Machine-learned estimates follow: all values approximate what the named method would give, and none is a calculation or measurement. Some random noise has been added.

The short answer is that the surrogate r2SCAN+rVV10 relaxed work of adhesion for Ta2C(01-11) (anti-CdI2 structure) coated with Nb(110), with F at 4.6 atoms per nm² at the boundary (remark: this method has passed no lab check, and failed one on pairs that react) is about 2.0 J/m2.
The impurity-modified work of separation that surrogate r2SCAN assigns to Ir(111) on RuO2(110) (rutile structure) with 2.6e14 F atoms per square centimetre where the two meet (remark: not checked against measurements) is 1.2 J/m2.
Here the relaxed interfacial work of separation for Be(0001) deposited over 0.46 ML of O on B-ended TaB2(0001) (aluminium diboride structure) (remark: not checked against measurements) is given by surrogate r2SCAN as 1.38 J/m2.
In surrogate r2SCAN+rVV10, the interfacial work of separation (both surfaces relaxed, impurity retained by the one that binds it more strongly) associated with Au(111)/BaO-ended BaZrO3(001) (cubic perovskite structure) with an amount of C equivalent to 0.71 ML between film and substrate (remark: this method failed a lab check: a work of adhesion's change between two substrates) is 1.0 J/m².
With the surrogate r2SCAN+rVV10 functional, the work of adhesion (energy per area to part the interface into relaxed surfaces, leaving the impurity where the energy is lower) for the Ca(001)/Hf-ended HfB2(0001) (aluminium diboride structure) junction incorporating 5.3e14 atoms/cm² of N (remark: this method has passed no lab check, and failed one on pairs that react) works out to 2.18 J/m2.
If surrogate r2SCAN+rVV10 is used for a layer of Ni(001) on a substrate of O-ended PtCoO2(0001) (delafossite structure) with 7.3e14 atoms/cm² of N sandwiched between them (remark: this method has passed no lab check, and failed one on pairs that react), the resulting relaxed separation energy per unit area is 2.7 J/m2.
Density functional theory with surrogate r2SCAN puts the relaxed film-substrate work of separation for NaTaO3(120) (orthorhombic perovskite structure) coated with Pt(001), with 2.7e14 atoms/cm² of C at the boundary (remark: not checked against measurements) at 0.3 J/m².
For Na(110) bonded to litharge-type SnO(001) with 7.0e14 Al atoms per square centimetre in between (remark: this method failed a lab check: a work of adhesion's change between two substrates), we find the surrogate r2SCAN+rVV10 film-substrate work of separation (including relaxation, with the impurity remaining on the surface where it is more stable) to be 0.1 J/m².
What does surrogate r2SCAN+rVV10 give for the impurity-modified work of separation of Na(110) deposited over 9.0 F atoms per square nanometre on Si-ended CoSi(111) (FeSi structure) (remark: this method has passed no lab check, and failed one on pairs that react)? about 1.78 J/m².
The surrogate r2SCAN functional places the relaxed adhesion energy (work per area to split the interface, minimized over which surface keeps the impurity) for Cu(001) in contact with CoSi(110) (FeSi structure) across an interface containing 3.7 atoms/nm² of O (remark: not checked against measurements) at about 1.6 J/m².
The value we adopt for the surrogate r2SCAN film-substrate work of separation (including relaxation, with the impurity remaining on the surface where it is more stable) of corundum-type Ga2O3(11-20) coated with Rh(001), with S at a coverage of 0.64 ML at the boundary (remark: not checked against measurements) is 0.1 J/m².
For a system consisting of a film of Fe(110) on BaO-ended cubic perovskite-type BaTiO3(001) with H at 3.2 atoms per nm² at the interface (remark: not checked against measurements), the surrogate r2SCAN relaxed work of adhesion is 0.4 J/m².
What does surrogate r2SCAN+rVV10 give for the work of separation (relaxed, with the impurity staying on whichever surface gives the lower energy) of the Ir(111)/rock salt-type TiN(110) stack with 1/2 ML of F between the layers (remark: this method has passed no lab check, and failed one on pairs that react)? about 0.2 J/m2.
Our surrogate r2SCAN estimate of the relaxed separation energy per unit area for Sn(100) bonded to MnP-type PtSi(111) with C at a dose of 1.1e15 cm^-2 in between (remark: not checked against measurements) is about 0.89 J/m2.
With the surrogate r2SCAN+rVV10 functional, the relaxed film-substrate work of separation for the Fe(110)-on-Pt-ended delafossite-type PtCoO2(0001) interface carrying an amount of F equivalent to 1/4 ML (remark: this method has passed no lab check, and failed one on pairs that react) works out to 3.64 J/m².
The work of separation after relaxation that surrogate r2SCAN+rVV10 assigns to the interface between Fe(110) and Al-ended LiAlO2(101) (γ-LiAlO2 structure) containing 3.6 N atoms per square nanometre (remark: this method failed a lab check: a work of adhesion's change between two substrates) is about 1.5 J/m2.
For the work of separation (relaxed, with the impurity staying on whichever surface gives the lower energy) of rutile-type SnO2(110) coated with Ti(0001), with 0.58 ML of O at the boundary (remark: this method failed a lab check: a work of adhesion's change between two substrates), surrogate r2SCAN+rVV10 yields 4.82 J/m2.
